Machine-learning estimates, not calculations

formula; symmetry; case; functional; remark; result
alpha-quartz silica; P3_221, #154; Te–Li complex (Te_O–Li_i); ML-predicted HSE06; -; complex binding energy (isolated defects minus complex) for Fermi level at the conduction band minimum 1.42 eV
monoclinic hafnium oxide; -; Li–Li complex (Li_i–Li_i); ML-HSE06; -; complex binding energy (isolated defects minus complex) for neutral defects 0.76 eV
rhombohedral lanthanum aluminate; R-3c, #167; Ga–Mn complex (GaLa–MnAl); ML-HSE06; shallow levels aren't counted; (-/2-) thermodynamic transition level above the valence band edge 4.67 eV
In2O3 (indium oxide); Ia-3, #206; Ta_i migration, bixbyite, +3 charge state; surrogate r²SCAN; -; migration barrier 1.77 eV
wurtzite gallium nitride; P6_3mc, #186; Mn–Mn complex (MnGa–MnGa); surrogate HSE06; -; complex binding energy (isolated defects minus complex) for (Mn_Ga–Mn_Ga) (q = +1) formed from Mn_Ga (q = 0) + Mn_Ga (q = +1) 0.55 eV
2H-tungsten diselenide; -; Mg–Sc complex (MgW–ScW); estimated HSE06; -; complex binding energy (isolated defects minus complex) for (Mg_W–Sc_W) (q = -2) formed from Mg_W (q = -1) + Sc_W (q = -1) 0.47 eV
alpha-quartz GeO2; P3121; interstitial Cu next to interstitial Ni; ML-predicted HSE06; shallow levels aren't counted; (2+/+) thermodynamic transition level above the valence band edge 1.92 eV
wurtzite zinc oxide; -; As–Sn complex (AsO–SnZn); surrogate HSE06; -; complex binding energy (isolated defects minus complex) for Fermi level in the middle of the gap 1.31 eV
4H-silicon carbide; -; defect pair of vanadium incorporated on the C sublattice and a native C interstitial; surrogate HSE06; -; complex binding energy (isolated defects minus complex) for (vanadium_C–C_i) (q = -1) formed from vanadium_C (q = 0) + C_i (q = -1) 2.26 eV
ordered Hf0.5Zr0.5O2; Pc, #7; Re–Si complex (ReHf–SiZr), alloy in an ordered configuration; ML-estimated HSE06; -; complex binding energy (isolated defects minus complex) for (Re_Hf–Si_Zr) (q = -1) formed from Re_Hf (q = -1) + Si_Zr (q = 0) 0.17 eV
CaF2; Fm-3m; O on F's site next to a vacancy of Ca; ML-HSE06; shallow levels aren't counted; (0/-) thermodynamic transition level above the valence band edge 2.49 eV
monoclinic zirconia; P2_1/c, #14; F–Ni complex (F_i–Ni_i); ML-predicted HSE06; -; complex binding energy (isolated defects minus complex) for (F_i–Ni_i) (q = -2) formed from F_i (q = -1) + Ni_i (q = -1) 0.22 eV
A-lanthanum oxide; -; C–Y complex (CO–YLa); ML-estimated HSE06; -; complex binding energy (isolated defects minus complex) for (C_O–Y_La) (q = +2) formed from C_O (q = +2) + Y_La (q = 0) 0.53 eV
diamond-cubic germanium; Fd-3m, #227; F–Co complex (F_Ge–Co_i); ML-estimated HSE06; -; complex binding energy (isolated defects minus complex) for Fermi level at the valence band maximum 0.33 eV
rutile TiO2; P42/mnm; Hf on Ti's site next to Si on O's site; surrogate HSE06; shallow levels aren't counted; (6+/4+) thermodynamic transition level above the valence band edge 2.02 eV
diamond cubic silicon; Fd-3m, #227; In–Zn complex (InSi–ZnSi); ML-predicted HSE06; shallow levels aren't counted; (+/0) thermodynamic transition level below the conduction band edge 1.13 eV
w-aluminum nitride; -; Be–W complex (BeAl–WAl); estimated HSE06; -; complex binding energy (isolated defects minus complex) for (Be_Al–W_Al) (q = -2) formed from Be_Al (q = -1) + W_Al (q = -1) -0.35 eV
hafnon (hafnium silicate); -; Sn–Ti complex (SnSi–TiHf); estimated HSE06; -; complex binding energy (isolated defects minus complex) for neutral defects 0.26 eV
rutile tin dioxide; -; C–Cd complex (CSn–CdSn); estimated HSE06; shallow levels aren't counted; (2+/+) thermodynamic transition level above the valence band edge 0.15 eV
zinc-blende InP; F-43m; O on P's site next to W on In's site; ML-estimated HSE06; -; complex binding energy (isolated defects minus complex) for (O_P–W_In) (q = 0) formed from O_P (q = 0) + W_In (q = 0) 1.05 eV
cubic cadmium telluride; -; C–In complex (CCd–InCd); ML-predicted HSE06; -; complex binding energy (isolated defects minus complex) for neutral defects 0.29 eV
zircon (ZrSiO4); -; Fe–Ga complex (FeSi–GaSi); ML-estimated HSE06; -; complex binding energy (isolated defects minus complex) for neutral defects 0.87 eV
Au (gold); Fm-3m, #225; Va_Au-mediated Li_Au diffusion, fcc; estimated r²SCAN; -; migration barrier 0.42 eV
Al2O3; C2/m; N migration by the interstitial mechanism, θ-phase, charge +3; surrogate r²SCAN; -; migration barrier 1.01 eV
cubic yttrium oxide; -; Te–vacancy complex (TeO–VY); ML-predicted HSE06; shallow levels aren't counted; (-/3-) thermodynamic transition level above the valence band edge 3.25 eV
beta-silicon nitride; P6_3/m, #176; Na–Te complex (NaSi–TeN); estimated HSE06; shallow levels aren't counted; (3+/+) thermodynamic transition level above the valence band edge 0.71 eV
c-boron nitride; -; C–Sn complex (CB–SnB); ML-estimated HSE06; shallow levels aren't counted; (2+/0) thermodynamic transition level above the valence band edge 3.89 eV
TiC (titanium carbide); Fm-3m, #225; Va_Ti-mediated Nb_Ti diffusion, rock-salt; surrogate r²SCAN; -; migration barrier 5.46 eV
GaP; F-43m; Pd migration by the interstitial mechanism, zinc-blende, charge +2; surrogate HSE06; -; migration barrier 0.83 eV
Si2N2O (disilicon dinitride oxide); Cmc2_1, #36; C_i migration, orthorhombic, neutral; estimated HSE06; -; migration barrier 2.02 eV
CuAu-I ordered In0.5Ga0.5As; -; Ti–Y complex (TiIn–YGa), alloy in an ordered configuration; ML-estimated HSE06; -; complex binding energy (isolated defects minus complex) for (Ti_In–Y_Ga) (q = +1) formed from Ti_In (q = +1) + Y_Ga (q = 0) 0.11 eV
Ir (iridium); Fm-3m, #225; Va_Ir-mediated Pd_Ir diffusion, fcc; estimated r²SCAN; -; migration barrier 2.48 eV